Estimates, from a fitted model

Columns: ML-estimated average atomic volume [Å³]; ML-estimated enthalpy of formation [eV/atom]
Cu2PH12C4Br5: 14.60 -0.24
cubic TbV2 (Fd-3m): 19.10 0.04
hexagonal Na3Tb3B4O12 (P6_3mc): 12.19 -3.07
NaAuSe2O8: 14.39 -0.82
AuCsSe2: 32.1 -0.64
tetragonal PrCaPO (P4/nmm): 20.8 -2.52
Zn2Sn3H16: 13.04 0.23
Co0.8Pb0.2Ti0.5Bi0.5O3: 11.75 -1.87
AgBr0.05I0.95O4: 14.55 -0.17
ErNiI4N2: 29.9 -0.59
Cs2AgBi0.4Sb0.6Br6: 36.0 -1.23
BeTl2: 21.2 0.24
MoRb5S10Sm3: 29.2 -1.69
C9H9ClAsO3S: 11.42 -0.23
BiH6C3N: 11.50 0.07
Tm2Ru2O7: 11.65 -2.52
Ba3MnZnO6: 15.13 -2.57
Sn0.8ZnSb0.2: 23.0 -0.02
Eu3AlP3: 25.5 -1.34
monoclinic La5Co2 (C2/c): 29.0 -0.12
Sr2Ga3SbPb3O14: 14.09 -1.95
Cs2NaYbB2O6: 15.55 -2.76
MgAgP: 17.99 -0.42
Cs2TaAgSe4: 35.2 -1.05
Li2TeC2 (I4/mmm): 16.45 -0.23
MgSiH8O4F6: 9.05 -2.10
K2TeSnO6: 13.00 -1.80
Ti2Co3: 12.71 -0.35
NiSbS2I: 23.6 -0.38
SiGe3H9NO: 12.99 -0.28
orthorhombic Ag2CuPO4F (Pbcn): 12.38 -1.51
Eu3ErPt2O9: 13.06 -2.67